Properties predicted by machine learning for materials that may not exist (not calculations).

| Formula | Symmetry | System | Functional | Ionization potential [eV] |
|---|---|---|---|---|
| rhombohedral Bi2MnSnO6(0001) surface | R3 | - | ML-r2SCAN+U | 4.19 |
| Ag2MgBr4 | Cmmm | (131) surface | ML-r2SCAN+rVV10 | 6.29 |
| FrLa(SeO3)2 | C2/c | (001) surface | ML-r2SCAN+rVV10 | 5.80 |
| rhombohedral Mg8La15WO32(02-21) surface | R-3m | - | ML-r²SCAN | 2.58 |
| cubic LiScRhBi(110) surface | F-43m | - | ML-r2SCAN+rVV10 | 3.41 |
| trigonal Ca2Ga2Te2S3(0001) surface | P-3m1 | - | ML-r²SCAN | 5.66 |
| tetragonal Li2TeO4 (lithium tellurate) | P4_122 | (100) surface | ML-r²SCAN | 6.61 |
| orthorhombic Be4AlPS4(110) surface | Cmc2_1 | - | ML-r²SCAN | 6.37 |
| RbYAt4 | P2/c | (100) surface | ML-r2SCAN+D4 | 5.89 |
| GeC | Pnnm | (010) surface | ML-r²SCAN | 5.38 |
| cubic Ra2HfGeO6(100) surface | Fm-3m | - | ML-r²SCAN | 4.12 |
| Cu3TaTe4 | P-43m | (100) surface | ML-r²SCAN | 4.53 |